These notes report only estimates from a machine-learned model of what the named methods would give, not calculations or measurements. Some random noise has been added.

Modelling Ca occupying one Si site paired with Y occupying one Si site at nearest-neighbour distance in silicon (remark: all defects neutral) with ML-predicted HSE06, one finds that the defect-defect binding energy is 2.7 eV.
Checked the ML-predicted HSE06 defect-pair binding energy for the N-on-O substitution in the first coordination shell of a single N atom replacing O in wurtzite ZnO (remark: all defects neutral) and got about 0.30 eV.
In ML-predicted r2SCAN, the interface segregation energy (referenced to the dopant inside the semiconductor, negative if the best interface site attracts it) associated with Ir (fcc) on Si(001) with one Sb atom in place of a host Si atom at the interface (remark: an idealized interface) is about -1.5 eV.
With ML-predicted HSE06, the pair dissociation energy (energy needed to split the neutral pair into isolated neutral defects) for the first-neighbour pair formed by one Sc atom adsorbed on the sheet and the B adatom in monolayer MoTe2 is 0.0 eV.
For the B interstitial with an interstitial vanadium atom as its nearest neighbour in zinc-blende ZnS, ML-predicted HSE06 gives the pair binding strength (energy by which the neutral pair lies below its separate neutral constituents) as about 3.14 eV.
ML-predicted HSE06 predicts the neutral complex binding energy for the nearest-neighbour pair of the Fe interstitial and Sb at a site normally held by O in BeO to be about 4.6 eV.
As for Tl(0001)/Ti-ended Ti2AlC(0001) (211 MAX structure) with 6.9 atoms of N per square nanometre between film and substrate (remark: this method has passed no lab check, and failed one on pairs that react), the relaxed separation work with ML-predicted r2SCAN+rVV10 comes out at 1.2 J/m².
As for interstitial Hf placed at the V3Si-on-Si(110) interface (remark: an idealized interface), the interface segregation energy (lowest-energy interface site minus semiconductor bulk site) with ML-predicted r2SCAN comes out at about -2.86 eV.
For a system consisting of silicon containing the Li_i defect attached to a vacancy decorated with one Al on adjacent substitutional sites, the ML-predicted HSE06 interstitial detachment energy (cost of moving the added interstitial far from the cluster, all species neutral) is 1.3 eV.
